1. MnSbSe2I [Pnma]: ML-r2SCAN+rVV10 and PBEsol+U vibrational frequency with the highest IR intensity 109 1/cm
2. Rb₂CaO₂ [Pbcn, no. 60]: ML-DFT-r2SCAN vibrational frequency with the highest IR intensity 347 1/cm
3. KHSi₂O₅ [Pnma, no. 62]: ML-r2SCAN+U and HSE06 vibrational frequency with the highest IR intensity 1924 1/cm
4. GeS₂ [P2₁/c, no. 14]: ML-r2SCAN+rVV10 and r2SCAN vibrational frequency with the highest IR intensity 358 1/cm
5. NaLiBeCl₄ [Fd3̄m, no. 227]: ML-DFT-r2SCAN vibrational frequency with the highest IR intensity 529 1/cm
6. NaTl₃Ce₂S₆ [C2/m, no. 12]: ML-r2SCAN+rVV10 and r2SCAN vibrational frequency with the highest IR intensity 191 1/cm
7. La₃UO₆(AlO₃) [P6₃, no. 173]: ML-DFT-r2SCAN vibrational frequency with the highest IR intensity 560 1/cm
8. PS₂ [P1̄, no. 2]: ML-r2SCAN+rVV10 and r2SCAN vibrational frequency with the highest IR intensity 358 1/cm
9. Ca6P3N [R-3]: ML-r2SCAN+rVV10 and r2SCAN vibrational frequency with the highest IR intensity 314 1/cm
10. Ac₇Ag₂Bi₇TeO₂₄ [P2₁/c, no. 14]: ML-r2SCAN+rVV10 and r2SCAN vibrational frequency with the highest IR intensity 248 1/cm
11. CaAl₂Br₈ [I4₁/acd, no. 142]: ML-r2SCAN+rVV10 and r2SCAN vibrational frequency with the highest IR intensity 388 1/cm
12. Ba₂CuNbO₆ [Fm3̄m, no. 225]: ML-r2SCAN+U and HSE06 vibrational frequency with the highest IR intensity 236 1/cm
13. Ca3MnN3 [Cmcm]: ML-DFT-r2SCAN vibrational frequency with the highest IR intensity 696 1/cm
14. La₃BeInS₇ [P6₃, no. 173]: ML-DFT-r2SCAN vibrational frequency with the highest IR intensity 267 1/cm
15. GaAlTeO₆ [P4₂nm, no. 102]: ML-r2SCAN+U and HSE06 vibrational frequency with the highest IR intensity 519 1/cm
16. C16H22N10O10 [P-1]: ML-r2SCAN+rVV10 and r2SCAN vibrational frequency with the highest IR intensity 2690 1/cm
17. Ca₃Ni₂Mo₃O₁₃ [P2/m, no. 10]: ML-DFT-r2SCAN vibrational frequency with the highest IR intensity 492 1/cm
18. ordered InSb₀.₇₅P₀.₂₅ [P4̄3m, no. 215]: ML-r2SCAN+rVV10 and r2SCAN vibrational frequency with the highest IR intensity 260 1/cm
19. Ni₂CuO₃ [Cc, no. 9]: ML-DFT-r2SCAN vibrational frequency with the highest IR intensity 439 1/cm
20. Ba₆P₃N [R3̄, no. 148]: ML-r2SCAN+rVV10 and r2SCAN vibrational frequency with the highest IR intensity 201 1/cm
21. NaLuSi₂O₆ [C2/c, no. 15]: ML-DFT-r2SCAN vibrational frequency with the highest IR intensity 946 1/cm
22. Co(SbF₄)₂ [C2/c, no. 15]: ML-r2SCAN+U+rVV10 and HSE06 vibrational frequency with the highest IR intensity 440 1/cm
23. Ge3O3N2 [Cmc21]: ML-DFT-r2SCAN vibrational frequency with the highest IR intensity 795 1/cm
24. Cs₂VF₆ [Immm, no. 71]: ML-r2SCAN+U and HSE06 vibrational frequency with the highest IR intensity 584 1/cm